Throughout this document, values are a machine-learned model's estimates of what the named functional would produce, not calculations or measurements. Some random noise has been added.

Here the relaxed work of separation (impurity left on the energetically preferred surface) for a layer of Pt(111) on a substrate of Pt-terminated delafossite-type PtCoO2(0001) with 6.3e14 S atoms per square centimetre sandwiched between them (remark: this method has passed no lab check, and failed one on pairs that react) is given by estimated r²SCAN+rVV10 as 2.01 J/m2.
When silicon-site magnesium adjacent to silicon-site iron in zinc-blende Si0.5Ge0.5 (F-43m, chemically ordered alloy) is treated with estimated HSE06, the Eb for neutral pair from neutral constituents (positive = bound) is 0.47 eV.
The estimated r²SCAN+rVV10 functional places the work of adhesion (energy per area to part the interface into relaxed surfaces, leaving the impurity where the energy is lower) for the Al3Sc(111)/B-terminated aluminium diboride-type HfB2(0001) stack with 4.5 atoms of O per square nanometre between the layers (remark: this method has passed no lab check, and failed one on pairs that react) at 2.51 J/m2.
For the interface segregation energy (referenced to the dopant inside the semiconductor, negative if the best interface site attracts it) of a substitutional As atom where Ga meets SiGe(100) (remark: an idealized interface), estimated r2SCAN yields -1.40 eV.
Modelling a pair made of the oxygen interstitial and a gallium-on-germanium substitution (Oᵢ–Ga_Ge) in zinc-blende SiGe (ordered arrangement of the alloy atoms) with estimated HSE06, one finds that the binding energy E_b (neutral pair from neutral constituents, isolated defects minus complex) is 0.6 eV.
Based on estimated HSE06, the complex binding energy for neutral pair from neutral constituents (energy cost of separating the pair) for Mg on La's site next to interstitial Sc in hexagonal La2O3 (P-3m1) is estimated at 5.6 eV.
Evaluating the cumulative binding energy for a complex of one vacancy and three Te on adjoining lattice sites in diamond cubic Si (remark: all defects neutral) with estimated HSE06 gives 8.6 eV.
Estimated HSE06 | interstitial H next to interstitial Sc in cubic Sc2O3 (Ia-3) | binding energy for neutral pair from neutral constituents (positive = bound) | 1.32 eV
We report the estimated HSE06 binding energy (positive if they attract) (between neutral defects) for C on Ge's site next to interstitial Al in zinc-blende SiGe (F-43m, an ordered alloy) as 1.11 eV.
For a system consisting of a monovacancy with three N and one Sb substituted in its first shell in silicon, the estimated HSE06 overall cluster binding energy (all species neutral, positive when more stable than the fully separated parts) is 9.3 eV.
Estimated r²SCAN+rVV10 predicts the relaxed work of separation for Pt(111) on B-terminated aluminium diboride-type TiB2(0001) with B at a dose of 5.4e14 cm^-2 where the two meet (remark: this method has passed no lab check, and failed one on pairs that react) to be about 4.1 J/m2.
When the B interstitial at the boundary between Si(111) and a film of LaOs2 (relaxed from COD 1537874) (remark: an idealized interface) is treated with estimated r2SCAN, the dopant segregation energy (best interface site relative to the semiconductor interior, negative if the interface is preferred) is about -4.0 eV.
Our estimated HSE06 estimate of the overall binding energy for a vacancy whose nearest neighbours include one Sn and three P in diamond-cubic Ge (Fd-3m) (remark: all defects neutral) is 4.7 eV.
